Approximate values from a learned model for known or invented materials (not calculations).

Compound & Symmetry & Method & Remark & Result \\
\hline
B14H12ClP5 & R-3 & ML-r²SCAN+rVV10 shifted to the HSE06 gap & - & νd 23 \\
monoclinic C7H14BiNO2S2 & P21 & ML-r²SCAN shifted to the HSE06 gap + spin-orbit coupling & - & energy at which direct absorption first reaches 10 per micrometre 3.7 eV \\
MnFeNi3 & C2/c & ML-r²SCAN & - & degree of spin polarisation at the Fermi energy -56 % \\
film of Pt(001) on TaN(10−11) (ε-TaN type) & - & ML-r²SCAN+rVV10 & this method failed a lab check & contact angle 43 ° \\